Sr$_3$Ge$_4$As$_6$ [P2$_1$/m, No. 11]
functional: ML-DD-r2SCANH with spin-orbit coupling
E$_g$^dir − E$_g$ (DD-r2SCANH): 0.113 eV

W$_9$Se$_{26}$ [Cm, No. 8]
functional: ML-DD-r2SCANH with spin-orbit coupling
E$_g$^dir − E$_g$ (DD-r2SCANH): 0.089 eV

Ba$_{10}$ZrSi$_3$O$_{18}$ [Fmm2, No. 42]
functional: ML-DD-r2SCANH
E$_g$^dir − E$_g$ (DD-r2SCANH): 0.018 eV

ZnInPd$_2$SIO$_4$ [P2$_1$, No. 4]
functional: ML-DD-r2SCANH with spin-orbit coupling
E$_g$^dir − E$_g$ (DD-r2SCANH): 0.103 eV